Predictions of a model fitted to DFT for real and hypothetical materials (not first-principles results):

- amorphous Ta65Ti32Si3 oxide: ML-r2SCAN+rVV10 (remark: a learned potential made the glass) E-modulus 96 GPa
- amorphous Zr$_{0.81}$La$_{0.19}$O$_{1.138}$N$_{0.511}$: ML-r2SCAN+rVV10 (remark: a learned potential made the glass) E-modulus 128 GPa
- amorphous 67.5ZnO-28.5In$_{2}$O$_{3}$-4Ga$_{2}$O$_{3}$ (mol%): ML-r2SCAN+rVV10 (remark: a learned potential made the glass) E-modulus 101 GPa
- amorphous As$_{31}$Si$_{51}$Sn$_{18}$: ML-r2SCAN+rVV10 (remark: a learned potential made the glass) E-modulus 63 GPa
- amorphous N$_{52}$Al$_{30}$H$_{18}$ (2.571 g/cc): ML-r2SCAN+rVV10 (remark: a learned potential made the glass) E-modulus 241 GPa
- amorphous Ag$_{26}$Sb$_{15}$Se$_{59}$: ML-r2SCAN+rVV10 (remark: a learned potential made the glass) E-modulus 28.1 GPa
- amorphous W$_{82}$Sc$_{18}$: ML-r2SCAN (remark: a learned potential made the glass; the modulus is about 15% above a fully relaxed glass's) E-modulus 162 GPa
- amorphous Hf$_{0.59}$Zr$_{0.41}$O$_{1.769}$N$_{0.154}$: ML-r2SCAN+rVV10 (remark: a learned potential made the glass) E-modulus 149 GPa
- amorphous 84ZnO-16SiO$_{2}$ (mol%): ML-r2SCAN+rVV10 (remark: a learned potential made the glass) E-modulus 85 GPa
- amorphous Ba71Te29 oxide: ML-r2SCAN+rVV10 (remark: a learned potential made the glass) E-modulus 34.8 GPa
- amorphous Sb$_{52}$Ge$_{32}$Se$_{16}$: ML-r2SCAN+rVV10 (remark: a learned potential made the glass) E-modulus 38.0 GPa
- amorphous Nb43Te33H24 at 2.550 g/cm³: ML-r2SCAN+rVV10 (remark: a learned potential made the glass) E-modulus 91 GPa
- amorphous Co72Y28: ML-r2SCAN (remark: a learned potential made the glass; the modulus is about 15% above a fully relaxed glass's) E-modulus 83 GPa
- amorphous B$_{58}$Ta$_{17}$Cu$_{25}$: ML-r2SCAN (remark: a learned potential made the glass; the modulus is about 15% above a fully relaxed glass's) E-modulus 207 GPa
- amorphous Hf46Ti25Lu18Pb11 oxide: ML-r2SCAN+rVV10 (remark: a learned potential made the glass) E-modulus 115 GPa
- amorphous 60.2HfO$_{2}$-32.3SiO$_{2}$-4.3Y$_{2}$O$_{3}$-3.2La$_{2}$O$_{3}$ (mol%): ML-r2SCAN+rVV10 (remark: a learned potential made the glass) E-modulus 111 GPa